| formula | functional | remark | formation energy [eV/atom] |
|---|---|---|---|
| a-As23Sb15Se62 | ML-r2SCAN+D3 | a learned potential made the glass | -0.1 |
| a-Si0.6Y0.37Al0.03O1.243N0.371 | ML-r2SCAN | a learned potential made the glass | -2.8 |
| a-Ge21Si14S65 | ML-r2SCAN+D3 | a learned potential made the glass | -0.4 |
| amorphous 52.2SrO·13Al2O3·23.6MgO·11.2Ga2O3 | ML-r2SCAN | a learned potential made the glass | -2.9 |
| amorphous 90SiO2·10MgO | ML-r2SCAN | a learned potential made the glass | -2.9 |
| amorphous Si86Ti14 oxide | ML-r2SCAN | a learned potential made the glass | -2.9 |
| a-La0.49Si0.35Sc0.16O1.02N0.437 | ML-r2SCAN | a learned potential made the glass | -2.8 |
| amorphous 60.2SrO·37.8SiO2·2La2O3 | ML-r2SCAN | a learned potential made the glass | -3.2 |
| amorphous Si8Ge10Se57Te25 | ML-r2SCAN+D3 | a learned potential made the glass | -0.1 |
| a-Ta0.8Y0.2O2.067N0.156 | ML-r2SCAN | a learned potential made the glass | -2.9 |
| amorphous As33Sb24S43 | ML-r2SCAN+D3 | a learned potential made the glass | -0.1 |
| amorphous Sb20As80 | ML-r2SCAN+D3 | a learned potential made the glass | 0.0 |
| a-Y0.57Si0.43O1.29N0.283 | ML-r2SCAN | a learned potential made the glass | -3.1 |
| amorphous Sb30Ga25Se45 | ML-r2SCAN+D3 | a learned potential made the glass | -0.3 |
| amorphous 29.9Al2O3·28.2Y2O3·29.1SiO2·12.8Ta2O5 | ML-r2SCAN | a learned potential made the glass | -3.3 |
| amorphous Ga9Sn8Se83 | ML-r2SCAN+D3 | a learned potential made the glass | -0.1 |
| amorphous 93.3SiO2·2.1Y2O3·1.6La2O3·3.1MgO | ML-r2SCAN | a learned potential made the glass | -3.0 |
| a-Si0.82Mg0.1Ti0.08O1.093N0.538 | ML-r2SCAN | a learned potential made the glass | -2.2 |
| amorphous Mg74Ti26 oxynitride with 40% N | ML-r2SCAN | a learned potential made the glass | -2.1 |
| amorphous Sn59Mg41 oxynitride with 38% N | ML-r2SCAN | a learned potential made the glass | -1.6 |
| amorphous Si57Sr39La4 oxide | ML-r2SCAN | a learned potential made the glass | -3.1 |
| a-Ge21Te45Se34 | ML-r2SCAN+D3 | a learned potential made the glass | 0.0 |
| amorphous As43S22Si35 | ML-r2SCAN+D3 | a learned potential made the glass | -0.2 |
| a-Ge9As9Sb18S64 | ML-r2SCAN+D3 | a learned potential made the glass | -0.2 |